Machine-learning estimates, not calculations

P6₃/mmc Ru(10-11)/Fm-3m PrN(100) stack / ML-estimated r2SCAN+rVV10 (remark: this method failed a lab check: work of separation) / W_sep: 2.78 J/m²
BaO(110) (rock salt structure)/Al(111) interface / ML-estimated r2SCAN+rVV10 (remark: this method failed a lab check: a work of adhesion's change between two substrates) / W_sep: 1.44 J/m²
Cu(111) on HfN(110) (rock salt structure) / ML-estimated r2SCAN+rVV10 (remark: this method has passed no lab check, and failed one on pairs that react) / W_sep: 3.13 J/m²
Pnnm InS(100)/Pnma CaSnO₃(010) stack / ML-estimated r2SCAN+rVV10 / W_sep: 0.84 J/m²
I4₁/amd Mo₂N(101)/P6₃/mmc CuS(0001) stack / ML-estimated r2SCAN+rVV10 / W_sep: 3.62 J/m²
Pnma Ru₂Si(001)/Pnnm FeAs₂(001) stack / ML-estimated r2SCAN+rVV10 (remark: this method failed a lab check: work of separation) / W_sep: 3.25 J/m²
Pm-3m Ni₃Ge(100)/Cmcm ZrSi₂(021) stack / ML-estimated r2SCAN+rVV10 / W_sep: 4.81 J/m²
P-3m1 Ag₂F(10-10)/P2₁2₁2₁ BaGeO₃(001) stack / ML-estimated r2SCAN+rVV10 (remark: this method failed a lab check: work of separation) / W_sep: 1.04 J/m²